Estimated by a model fitted to DFT

Within ML-predicted hybrid DFT (HSE06), Cd on Hf's site next to interstitial Cu in HfZrO4 (space group Pc) (an ordered alloy) (remark: shallow levels aren't counted) is found to have a (-/0) charge transition level above the VBM of 2.82 eV.
A defect pair of a substitutional Mg impurity at the Si site and the Cu interstitial (Mg_{Si}–Cuᵢ) in quartz (SiO₂) (space group P3₂21) was studied in surrogate hybrid DFT (HSE06) (remark: shallow levels aren't counted), where its (0/+) charge transition level above the VBM equals 2.43 eV.
A defect pair of a substitutional Br impurity at the N site and a substitutional Hf impurity at the Ga site (BrN–HfGa) in hexagonal GaN was studied in ML-estimated hybrid DFT (HSE06), where its Eb (energy cost of separating the pair) for Br_{N}²⁺ + Hf_{Ga}⁺ ⇌ (Br_{N}-Hf_{Ga})³⁺ equals -1.09 eV.
Within ML-predicted hybrid DFT (HSE06), Au migration by the interstitial mechanism in LaAlO3 (space group R-3c) (rhombohedral, charge -1) is found to have a migration barrier of 1.14 eV.
A defect pair of a substitutional Mg impurity at the Zr site and the O self-interstitial (Mg_{Zr}–Oᵢ) in monoclinic ZrO₂ (space group P2₁/c) was studied in ML-predicted hybrid DFT (HSE06), where its Eb (energy cost of separating the pair) for Mg_{Zr}²⁻ + Oᵢ⁰ ⇌ (Mg_{Zr}-Oᵢ)²⁻ equals 0.47 eV.
Within surrogate DFT (r2SCAN), N hopping between interstitial positions in garnet Y₃Al₅O₁₂ (space group Ia3̄d) (charge state +1) is found to have a migration barrier of 1.22 eV.
A defect pair of a substitutional Na impurity at the Sn site and a substitutional Ti impurity at the Sn site (NaSn–TiSn) in cassiterite (SnO₂) was studied in ML-predicted hybrid DFT (HSE06) (remark: shallow levels aren't counted), where its (-/0) charge transition level above the VBM equals 0.89 eV.
Pd hopping between interstitial positions in rutile TiO₂ (space group P4₂/mnm) (charge state +4) was studied in ML-predicted DFT (r2SCAN), where its migration barrier equals 1.64 eV.